Estimates, from a fitted model

For each compound: ML-estimated band gap [electron-volts]; ML-estimated bulk modulus [GPa]; ML-estimated total thermal conductivity [W/(m K)]
Zr₀.₉₉₇As₀.₀₀₃O₂ = 5.38 176 7.7
Sb₁.₉₈Cr₀.₀₂S₃ (R3̄m) = 1.53 27.5 1.1
Al₂S₄Sr = 4.96 41.8 2.3
In0.96Ga0.04As (F-43m) = 0.45 59 12
Ba₂LaCu₂Se₅ = 1.72 45.8 0.68
K₃PrCl₅.₉₂Br₀.₀₈ = 6.03 17.6 0.9
KSmSiS4 (P21) = 3.45 27.5 1.1
CoPbClO₂ = 2.08 49.5 2.0